ML-r2SCAN gives Y4Si3 (space group I-43d) a reflectance (650 nm) of 49.1 %.
ML-r2SCAN gives Sc8Fe3AsP2S2 (space group P2/m) a reflectance (650 nm) of 43.5 %.
ML-r2SCAN predicts that Sc4Ru2PdMg (space group R-3m) has a reflectance (650 nm) of 52.4 %.
ML-r2SCAN predicts that VPdIr6 (space group P4/mmm) has a reflectance (650 nm) of 73.7 %.
ML-r2SCAN gives Ti2TaC2 (space group C2/c) a reflectance (650 nm) of 49.2 %.
ML-r2SCAN gives La7Mg2In9Ni17 (space group Immm) a reflectance (650 nm) of 57.2 %.
ML-r2SCAN gives MgAuIn3 (space group I4mm) a reflectance (650 nm) of 76.1 %.
ML-r2SCAN gives Al5Fe12Co18Pd5 (space group Pnma) a reflectance (650 nm) of 59.7 %.
ML-r2SCAN gives TaTi6Zn6Ga5Mo5 (space group Immm) a reflectance (650 nm) of 55.7 %.
ML-r2SCAN predicts that Pu5Pt3 (space group P6_3/mcm) has a reflectance (650 nm) of 60.1 %.
ML-r2SCAN gives Mg5Sc5AlNiPt4 (space group P4/mmm) a reflectance (650 nm) of 59.8 %.
ML-r2SCAN gives Mn4NiPd (space group Pmmm) a reflectance (650 nm) of 55.5 %.
ML-r2SCAN predicts that Sc8Ge3CTe4 (space group Cm) has a reflectance (650 nm) of 42.0 %.
ML-r2SCAN gives Ga2Sn3Se6 (space group C2/m) a reflectance (650 nm) of 36.4 %.
ML-r2SCAN predicts that MgGe (space group Pnma) has a reflectance (650 nm) of 49.7 %.
ML-r2SCAN gives CaPd6Sb4 (space group P-6m2) a reflectance (650 nm) of 57.6 %.
ML-r2SCAN predicts that CLaFeRu (space group F-43m) has a reflectance (650 nm) of 54.6 %.
ML-r2SCAN predicts that YAuSr3 (space group I4mm) has a reflectance (650 nm) of 62.9 %.
ML-r2SCAN predicts that CaWCo (space group P4/nmm) has a reflectance (650 nm) of 48.9 %.
ML-r2SCAN gives La4ZrPd (space group P4/mcc) a reflectance (650 nm) of 67.9 %.
ML-r2SCAN gives Sr4Ca3Al24Ga3Cu23 (space group P-3m1) a reflectance (650 nm) of 59.6 %.
ML-r2SCAN predicts that NiCoP (space group F-43m) has a reflectance (650 nm) of 58.4 %.
ML-r2SCAN predicts that La12Y7SiSb3S15 (space group I4/mmm) has a reflectance (650 nm) of 24.1 %.
ML-r2SCAN predicts that Nb5Pt3B (space group P63/mcm) has a reflectance (650 nm) of 61.5 %.